Calculated results with some random noise added

crystal, space group, case, functional, result
HfZrO4, Pc, "F_O-N_O complex, an ordered alloy", approximate HSE06, +4/+2 charge-state transition energy above the VBM 1.82 eV
monoclinic HfO2, -, "extra, interstitial Cu atom beside Zr replacing a Hf atom", approximate HSE06, +1/-1 thermodynamic level (from VBM) 4.86 eV
β-Ga2O3, C2/m, 1NN complex of the O vacancy with Be substituting for Ga, approximate HSE06, energy of the +1/-1 transition above the valence band top 3.68 eV